compound	symmetry	case	theory	remark	result
amorphous SiO2/HfO2 gate stack with 75% Th–25% Nb oxide dipole layer	-	-	ML-DFT-r2SCAN	a learned potential made the glass; this method failed a lab check; the HfO2 is largely crystalline	ΔVt -0.289 V
Ca2SnO4 (calcium orthostannate)	I4/mmm	calcium diffusion via vacancies, ion charge: 2, path: the easiest	ML-r²SCAN on a learned potential's paths	-	activation energy for migration 0.93 eV
O7 Ra1 Si2 Zn1	I4/mmm	-	ML-r²SCAN+U	-	heat of formation -2.54 eV/atom
hexagonal TiB2(0001) on chalcopyrite MgGeP2(110)	-	-	ML-r²SCAN+rVV10 with HSE06 band edges	this method failed a lab check	n-type Schottky barrier 0.77 eV